Estimates, from a fitted model

Columns: ML-estimated Young's modulus [GPa]; ML-estimated heat conductivity [W/mK]
MgP, 90 3.64
TiN0.0582C0.9118, 470 38.8
Os12Sb7 (space group Pnma, orthorhombic), 210 11.0
Y0.05Te1.95Rh1.22, 110 5.7
Ba3Te7Zr2, 50 0.52
Ti0.8Ag0.2B1.97, 450 53
Zn0.87Pt0.13, 120 45.1
Ti0.76W0.24C, 506 28.6